ML-r²SCAN predicts that the (010) surface of FeCoNi2B2 (Fmm2) has an E_surf of 2.68 J m-2.
ML-r²SCAN predicts that the (101) NaLiHgO₂ surface (P4/nmm, No. 129) has an E_surf of 0.37 J m-2.